Task: estimate the ML model of a learned potential result for amorphous Si81Al19 oxynitride with 20% N.
Answer: density 2.5 g/cm³

Task: estimate the ML-r²SCAN result for KCu3Sn4Si3S12 (No. 218).
Answer: electronic permittivity by r2SCAN 7.0

Q: What does ML-r²SCAN give for ordered Rb0.5Cs0.5Si3As3 (No. 26)?
A: The electronic permittivity by r2SCAN is 7.4.

Task: estimate the ML-r²SCAN result for a (103)-oriented Lu2Se2S surface (No. 71) (from the bulk band edges).
Answer: ionization potential 5.4 eV

Task: estimate the ML-r²SCAN result for amorphous Al2O3 with a crystalline MoIr overlayer (remark: a learned potential made the glass; this method failed a lab check).
Answer: effective work function 4.8 eV

Task: estimate the ML-r²SCAN result for PtPb4 on top of AlGaAs2 (110).
Answer: interface energy 0.7 J/m²

Task: estimate the ML-r²SCAN result for AuGa8 (No. 139).
Answer: plasma frequency 9.2 eV

Q: What does ML-HSE06 give for an In-on-Cd substitution (In(Cd)) in ordered Mg0.2Cd0.8S (No. 160) (remark: further charges may be stable)?
A: The transition level above valence band (+1/0) is 2.4 eV.

Task: estimate the ML-r²SCAN result for the Y–Te antisite pair in Y2O2Te (No. 139) (charge: 0).
Answer: energy to exchange two nearby atoms 10.6 eV

Q: What does ML-r2SCAN+rVV10 give for the NiSi2 (110)/monolayer GaSe junction?
A: The unrelaxed work of separation is 0.3 J/m².

Task: estimate the ML-r²SCAN result for Si0.59Sc0.41O1.79 glass (remark: a learned potential made the glass).
Answer: formation energy -3.2 eV/atom

Task: estimate the ML-r²SCAN result for LaHf2In3P2O3 (F222).
Answer: plasma frequency 3.1 eV

Task: estimate the ML-r2SCAN+rVV10 result for P-62m TaN(10-10) on R-3m RbLaSe2(10-14), fit 2 (remark: this method failed a lab check).
Answer: work of separation 1.5 J/m²

Task: estimate the ML-r2SCAN+rVV10 result for the In (101)/monolayer PdSe2 junction.
Answer: unrelaxed work of separation 0.6 J/m²

Task: estimate the ML-r2SCAN+rVV10 result for PtAs2 (100) [Pa-3]/Cd (111) [Fm-3m] (remark: this method failed a lab check).
Answer: work of separation 1.3 J/m²

Q: What does ML-r2SCAN+rVV10 give for amorphous Al66Y19Hf15 oxide (remark: a learned potential made the glass)?
A: The formation energy is -3.4 eV/atom.

Q: What does ML-r²SCAN give for CoW3Bi8 (No. 10)?
A: The resistivity at 300 K is 74 μΩ cm.

Task: estimate the ML-r²SCAN result for KDyMo2O8 (No. 60).
Answer: electron effective mass 3 m_e

Task: estimate the ML-r2SCAN with HSE06 band edges result for In on Ge's site in CaGePbO5 (C2/c) (remark: further charges may be stable).
Answer: transition level above valence band (0/-1) 1.1 eV

Task: estimate the ML-r²SCAN result for Rb2KRhH6 (No. 139).
Answer: bulk modulus 20 GPa

Q: What does ML-r2SCAN with HSE06 band edges give for Hf4CuSi4 on top of SiGe (110) (remark: this method failed a lab check)?
A: The electron barrier is 0.6 eV.

Task: estimate the ML-r2SCAN+rVV10 result for amorphous Bi56Si44 oxide (remark: a learned potential made the glass).
Answer: formation energy -2.1 eV/atom

Q: What does ML-r²SCAN give for Y3Si2SO7 (No. 148) (remark: without LO-TO splitting)?
A: The highest zone-center phonon is 980 cm-1.

Task: estimate the ML-r²SCAN result for Ti3W2In2C4 (R-3m).
Answer: estimated band gap 0.0 eV